Compound, Space group, Method, Electron mass (in the ab plane) [m_e]
CeZr4O10, R-3m, ML-r2SCAN, 16.2
LaCrIrO6, P-31c, ML-r2SCAN, 4.0
RbSrUBr6, P-31c, ML-r2SCAN+U, 6.8
CsAuGeCl6, P312, ML-r2SCAN+U+rVV10, 1.04
CsMoCl6, R3m, ML-r2SCAN+U+rVV10, 4.7
KLuTeSe, R3m, ML-r2SCAN+rVV10, 0.46
NiAuF6, R-3, ML-r2SCAN, 4.2
LiKIn2Br8, I-4, ML-r2SCAN+rVV10, 0.48
NaMnCrF6, P-31c, ML-r2SCAN+U, 22.1
SrPb3Mn2O8, P4mm, ML-r2SCAN+U, 0.63
BaLuSi4N7, P63mc, ML-r2SCAN, 0.49
CuIrF6, R-3, ML-r2SCAN, 5.7
FrKGeCl6, P312, ML-r2SCAN+rVV10, 1.31
BaLaAlO4, I4mm, ML-r2SCAN+U, 0.51
YBa2IO6, R3, ML-r2SCAN, 1.05
YNb3Se6, P6322, ML-r2SCAN, 0.73